Estimated by a model fitted to DFT

compound; symmetry; case; method; remark; result
β-Ga2O3; -; nearest-neighbor pair of an extra, interstitial lithium atom and molybdenum in place of one gallium atom; estimated HSE06; shallow levels aren't counted; thermodynamic +3/+2 level above the valence band 1.7 eV
monoclinic HfO2; P21/c; Cr interstitial next to a Cu atom at an interstitial site; estimated HSE06; shallow levels aren't counted; 0/-1 level, VBM-referenced 4.9 eV
tetragonal SrTiO3; -; nearest-neighbour pair of the Si_Sr substitutional defect and Sn at a site normally held by Sr; surrogate HSE06; shallow levels aren't counted; (+4/+2) level measured from the valence band maximum 2.58 eV
α-quartz SiO2; P3221; Sc replacing a Si atom beside substitutional Fe on the Si sublattice; ML-estimated HSE06; shallow levels aren't counted; thermodynamic +1/0 level above the valence band 0.65 eV
bixbyite Y2O3; -; first-neighbour pair formed by the Na interstitial and the Ca_Y substitutional defect; ML-estimated HSE06; shallow levels aren't counted; +1/0 level, VBM-referenced 0.37 eV
α-Al2O3; -; empty Al lattice site with Sn occupying one Al site as its nearest neighbour; ML-HSE06; shallow levels aren't counted; transition level above valence band (0/-1) 1.39 eV
litharge-type SnO; -; Sc at a site normally held by Sn adjacent to a single Sc atom replacing Sn; estimated HSE06; shallow levels aren't counted; E(+2/0) − E_VBM 0.02 eV
beta-Si3N4; P63/m; C on Si's site next to Ga on Si's site; ML-predicted HSE06; shallow levels aren't counted; ε(0/-1) above the valence band maximum 1.24 eV
germanium; -; Al occupying one Ge site paired with Lu occupying one Ge site at nearest-neighbour distance; ML-estimated HSE06; shallow levels aren't counted; ε(0/-2) − E_V 0.65 eV
bixbyite In2O3; Ia-3; nearest-neighbour pair of Zn substituting for In and a single O vacancy; ML-predicted HSE06; shallow levels aren't counted; ε(+2/+1) − E_V 0.22 eV
CuAu-type InGaAs2; -; Ca on the In sublattice and the V_In defect on neighbouring sites, an ordered alloy; ML-predicted HSE06; shallow levels aren't counted; energy of the 0/-1 transition above the valence band top 0.37 eV
molybdenite (MoS2); P63/mmc; Mo vacancy immediately neighbouring Ba on the Mo sublattice; ML-estimated HSE06; shallow levels aren't counted; location of ε(0/-1) above the valence band edge 0.49 eV
cubic diamond (C); -; Se_C-Co_i pair; ML-predicted HSE06; shallow levels aren't counted; transition level above valence band (+3/+2) 1.03 eV
baddeleyite (ZrO2); -; Ni interstitial beside a N atom occupying an O site; estimated HSE06; shallow levels aren't counted; transition level above valence band (+3/+1) 1.38 eV
rhombohedral LaAlO3; R-3c; Li_Al-H_i complex; ML-estimated HSE06; shallow levels aren't counted; +2/+1 thermodynamic level (from VBM) 0.27 eV
4H-SiC; P63mc; complex of In at a Si site and a Se atom occupying a Si site; ML-estimated HSE06; shallow levels aren't counted; +1/0 ionization level above the VBM 2.33 eV